crystal  space group  functional  remark  result
GdSn<sub>5</sub>Sb<sub>6</sub>Te<sub>2</sub>Pd<sub>7</sub>  Cm  ML-r2SCAN  -  d ln μ/d ln V of the magnetic moment μ 0.05
Cs<sub>2</sub>CaNb<sub>2</sub>O<sub>7</sub>  C2/m  ML-r²SCAN+SOC  -  spin-splitting energy ΔE (CB) 0.0 meV
CdTe3H9Br3O6  I-43m  ML-r2SCAN  -  bulk modulus B 22 GPa
SrZn<sub>2</sub>Sn<sub>3</sub>  C2/c  ML-r2SCAN  -  imaginary part of the interband dielectric function at 1.5 eV 35.5
Mg6ZrO8  Fm-3m  ML-HSE06  -  reflectivity below the band gap 0.077
CuNiS4  C2/c  ML-r²SCAN+rVV10  -  reflectivity at 450 nm 29.0 %
Sc5Si3 on Si(111), with segregated Ti  -  ML-r²SCAN with HSE06 band edges  this method failed a lab check  p-type Schottky barrier height 0.90 eV
Sn<sub>3</sub>Cl<sub>8</sub>  P2<sub>1</sub>/c  ML-r²SCAN and r²SCAN+rVV10  -  optical anisotropy Δn 0.090